| formula | space group | theory | result |
|---|---|---|---|
| V$_{16}$TeSe$_{15}$ | Fmm2 | ML-r²SCAN | orientation-averaged linear expansion coefficient α(300 K) 10.8 ppm/°C |
| molybdenum monocarbide | I4$_1$md | ML-r2SCAN, quasi-harmonic to first order | direction-averaged linear expansion coefficient α$_L$(300 K) computed with the r2SCAN functional 3.9 ppm/°C |